Approximate values from a learned model (not simulated directly):

Calculations on amorphous Ga0.6Zr0.4O1.46N0.16 on GaN with ML-r2SCAN with hybrid band edges (remark: a learned potential made the glass; this method failed a lab check) yield a conduction-band edge of Ga0.6Zr0.4O1.46N0.16 above that of GaN of 1.1 eV.
Calculations on the a-La0.8Sc0.2O1.29N0.14/Si interface with ML-r2SCAN with hybrid band edges (remark: a learned potential made the glass; this method failed a lab check) yield a conduction-band edge of La0.8Sc0.2O1.29N0.14 above that of Si of 1.4 eV.
Calculations on the a-Y0.9Ba0.1O1.45/GaN interface with ML-r2SCAN with hybrid band edges (remark: a learned potential made the glass; this method failed a lab check) yield a conduction-band edge of Y0.9Ba0.1O1.45 above that of GaN of 1.4 eV.
Calculations on the a-Si0.9Ga0.1O1.67N0.19/ML MoS2 interface with ML-r2SCAN with hybrid band edges (remark: a learned potential made the glass; this method failed a lab check) yield a conduction-band edge of Si0.9Ga0.1O1.67N0.19 above that of MoS2 of 2.7 eV.
Calculations on amorphous Ga0.8Si0.2O0.97N0.42 on GaN with ML-r2SCAN with hybrid band edges (remark: a learned potential made the glass; this method failed a lab check) yield a conduction-band edge of Ga0.8Si0.2O0.97N0.42 above that of GaN of 0.7 eV.
With ML-r2SCAN with hybrid band edges, we obtain for the a-Al0.5Lu0.5O1.09N0.27/Si interface (remark: a learned potential made the glass; this method failed a lab check) a conduction-band edge of Al0.5Lu0.5O1.09N0.27 above that of Si of 1.5 eV.
Calculations on amorphous Pr0.7Ga0.3O1.5 on monolayer WS2 with ML-r2SCAN with hybrid band edges (remark: a learned potential made the glass; this method failed a lab check; 4f levels left out) yield a conduction-band edge of Pr0.7Ga0.3O1.5 above that of WS2 of 2.8 eV.
Calculations on the a-Zr0.6Ge0.4O2/InGaAs2 interface with ML-r2SCAN with hybrid band edges (remark: a learned potential made the glass; this method failed a lab check) yield a conduction-band edge of Zr0.6Ge0.4O2 above that of InGaAs2 of 2.4 eV.
Calculations on the a-La0.8B0.2O1.5/SiGe interface with ML-r2SCAN with hybrid band edges (remark: a learned potential made the glass; this method failed a lab check) yield a conduction-band edge of La0.8B0.2O1.5 above that of SiGe of 2.5 eV.
Calculations on the a-ZrO2/AlGaAs2 interface with ML-r2SCAN with hybrid band edges (remark: a learned potential made the glass; this method failed a lab check) yield a conduction-band edge of ZrO2 above that of AlGaAs2 of 0.8 eV.
With ML-r2SCAN with hybrid band edges, we obtain for the a-Ga0.7La0.3O1.29N0.14/InP interface (remark: a learned potential made the glass; this method failed a lab check) a conduction-band edge of Ga0.7La0.3O1.29N0.14 above that of InP of 1.4 eV.
Calculations on the a-P0.6Mg0.4O1.3/4H-SiC interface with ML-r2SCAN with hybrid band edges (remark: a learned potential made the glass; this method failed a lab check) yield a conduction-band edge of P0.6Mg0.4O1.3 above that of 4H-SiC of 3.2 eV.
With ML-r2SCAN with hybrid band edges, we obtain for the a-Al0.9Ba0.1O1.45/4H-SiC interface (remark: a learned potential made the glass; this method failed a lab check) a conduction-band edge of Al0.9Ba0.1O1.45 above that of 4H-SiC of 1.0 eV.
With ML-r2SCAN with hybrid band edges, we obtain for the a-Al2Ti2O7/4H-SiC interface (remark: a learned potential made the glass; this method failed a lab check) a conduction-band edge of Al2Ti2O7 above that of 4H-SiC of 0.0 eV.
With ML-r2SCAN with hybrid band edges, we obtain for the a-Hf2Tm2O7/InP interface (remark: a learned potential made the glass; this method failed a lab check; 4f levels left out) a conduction-band edge of Hf2Tm2O7 above that of InP of 2.6 eV.
With ML-r2SCAN with hybrid band edges, we obtain for amorphous Ge2Sc2O7 on GaN (remark: a learned potential made the glass; this method failed a lab check) a conduction-band edge of Ge2Sc2O7 above that of GaN of 1.6 eV.